Output of a DFT surrogate for known or invented materials (not simulated directly)

Formula; Space group; Method; Result
SrTiO2; P4/mmm; ML-r²SCAN+U; bulk modulus 128 GPa
Ba12SrY3Ru4S12; Pm; ML-r²SCAN+rVV10; G 26 GPa